Machine-learning estimates for known or invented materials (not calculations).

Calculations on Sc(0001) on BaSO₄(100) with ML-r2SCAN+rVV10 with HSE06 band edges yield a barrier height ΦBn of 2.1 eV.
With ML-r2SCAN+rVV10 with HSE06 band edges, we obtain for TiAl(101) on rutile-type SiO₂(110) a barrier height ΦBn of 3.4 eV.
With ML-r2SCAN+rVV10 with HSE06 band edges, we obtain for Cd(0001) on SrF₂(111) a barrier height ΦBn of 3.2 eV.
With ML-r2SCAN+rVV10 with HSE06 band edges, we obtain for Ir(001) on BeAl₂O₄(101) a barrier height ΦBn of 4.9 eV.